Nb₇WGe₁₆ [P222, No. 16], (311) surface
functional: ML-RPBE
adsorption energy of atomic nitrogen at the GGA-RPBE level: -0.34 eV